Please note that all values here are machine-learned estimates of the indicated method's results, not actual calculations or measurements. Some random noise has been added.

If you need the complex binding energy (sum of the two neutral formation energies minus that of the neutral pair) for the nearest-neighbour pair of the Sn-on-Ga substitution and the Ti_i defect in β-Ga2O3, ML-predicted HSE06 gives -0.9 eV.
We consider a defect pair in Cu2O (Pn-3m) with Sb on the O sublattice next to a single H atom replacing O, for which the ML-predicted HSE06 neutral-state binding energy is about 0.7 eV.
The short answer is that the ML-predicted HSE06 pairwise binding energy for a single Br atom replacing Se with Ge on the W sublattice as its nearest neighbour in bulk 2H-WSe2 (remark: all defects neutral) is 2.04 eV.
The neutral-pair binding energy (positive when the pair is more stable than its separate neutral parts) for one Hf atom in place of a host Zn atom as a nearest neighbour of the Si_Zn substitutional defect in ZnS (F-43m), according to ML-predicted HSE06, is about 1.21 eV.
The value we adopt for the ML-predicted HSE06 defect-defect binding energy of S occupying one Te site and F occupying one Te site side by side in ZnTe (remark: all defects neutral) is 0.3 eV.
According to ML-predicted HSE06, the neutral binding energy (referenced to the two isolated neutral defects, positive if pairing is favoured) for a defect pair in zircon, ZrSiO4 with substitutional H on the O site next to the vanadium interstitial equals 1.70 eV.
At the ML-predicted HSE06 level, the binding energy (separated minus paired, all defects neutral) for the nearest-neighbour pair of one Pt atom in an interstitial position and an extra Zn atom between lattice sites in anatase TiO2 is 0.55 eV.
ML-predicted HSE06 predicts the pairwise binding energy for AlN with O at an interstitial site sitting right next to the Li interstitial (remark: all defects neutral) to be 3.3 eV.
The ML-predicted HSE06 functional places the binding energy (drop in energy from two distant neutral defects to one neutral pair) for the nearest-neighbour configuration of a vacancy left by a missing S atom and the vanadium-on-W substitution in monolayer WS2 at about 0.9 eV.
ML-predicted HSE06 | the first-neighbour pair formed by Au on the Hf sublattice and Si substituting for O in Hf0.5Zr0.5O2 in hafnia's polar orthorhombic form, with Hf and Zr in alternate (001) planes | neutral binding energy (referenced to the two isolated neutral defects, positive if pairing is favoured) | 3.7 eV
